At the ML-DFT (r2SCAN) level, Ba8Mg7CdO16 (space group P21) shows a m$_{h}$* of 8 m_e.